Rough figures, taken from calculations and perturbed at random.

The approximate hybrid DFT (HSE06) value of the metastable (1−/2−) defect level below the bottom of the conduction band for a complex of Sc on the Hf site and H at an interstitial site (Sc_Hf–H_i) in ordered Hf0.5Zr0.5O2 (Pc, monoclinic, ordered alloy structure) is 2.26 eV.
Result for Mg substituting for Ge or Si at the interface between Si0.5Ge0.5 and the Ge(001) substrate (1.55 × 10¹⁴ atoms per square centimeter) (remark: the alloy is an ordered stand-in), approximate hybrid DFT (HSE06) level, energy change on moving the impurity from bulk germanium to the interface: about 0.05 eV.
With the approximate hybrid DFT (HSE06) functional, the migration barrier in the (0 0 1) plane for Fe interstitial migration in 4H-carborundum (charge state +2) (remark: At the highest saddle the closed shell isn't the lowest electronic state; If the spin changes on the way, to 4 unpaired electrons, the barrier in r2SCAN could be as low as 2.48 eV; If the spin changes on the way, to 4 unpaired electrons, the barrier in HSE06 could be as low as 2.27 eV; If the spin changes on the way, to 2 unpaired electrons, the barrier in r2SCAN in the smaller cell could be as low as 2.63 eV) works out to about 3.20 eV.
The table lists the approximate r2SCAN with HSE06 band edges n-type SBH for the interface between Ta5Sb4 and Si (001) (remark: this method failed its lab check) as about 0.3 eV.
With the approximate DFT (r2SCAN) functional, the (2+/1+) defect level above the top of the valence band for a complex of Cu on the Zn site and Si on the Zn site (CuZn–SiZn) in zincite (zinc monoxide) works out to about 1.19 eV.
Approximate hybrid DFT (HSE06) E_bind for neutral pair from neutral constituents (isolated defects minus complex) for a complex of Cl on the S site and Nb on the W site (ClS–NbW) in tungstenite (tungsten(IV) sulfide) (P63/mmc, hexagonal): 2.24 eV.
Note on tetragonal SnF4 (001) covered by t-HfO2 (001): conduction band offset of HfO2 with respect to SnF4 with approximate r2SCAN+rVV10 with HSE06 band edges is about 2.69 eV.
Note that the approximate DFT (r2SCAN) vacancy–solute binding energy (positive values indicate attraction) for diffusion of the In_Mo-V_Mo complex in bcc molybdenum is 0.64 eV.
Result for a Hg0.375Cd0.625S/Hg0.6875Mg0.3125S heterostructure (substrate: InP(001)), approximate HSE06 with spin–orbit coupling level, valence band offset of Hg0.375Cd0.625S with respect to Hg0.6875Mg0.3125S: -0.25 eV.
The approximate r2SCAN+rVV10 with HSE06 band edges prediction for the conduction band offset of SnS with respect to BiClTe of SnS on BiClTe is about 1.65 eV.
Note on an AlAs0.6875Sb0.3125/In0.25Al0.25Ga0.5As0.6875Sb0.3125 heterostructure (substrate: InP(001)): valence band offset of AlAs0.6875Sb0.3125 with respect to In0.25Al0.25Ga0.5As0.6875Sb0.3125 with approximate HSE06 with spin–orbit coupling is -0.54 eV.
[approximate hybrid DFT (HSE06)] The migration barrier for 3D percolation for Ge migration by the interstitial mechanism in In2O3 (Ia-3, bixbyite, charge +4) (remark: r2SCAN's barrier changed by -0.67 eV from the smaller supercell to the larger, so it may not be converged in the cell's size) is 1.2 eV.
The W_sep obtained with approximate r2SCAN+rVV10 for Fm-3m Pd(110) on Cmcm HfTe5(010) is 2.07 J/m².
Question: For interstitial hydrogen at the interface of Si0.5Ge0.5 grown on (111)-oriented silicon (1.95 × 10¹⁴ atoms per square centimeter) (remark: the alloy is an ordered stand-in), what is the energy change on moving the impurity from bulk silicon to the interface in approximate DFT (r2SCAN)? Answer: 0.1 eV.
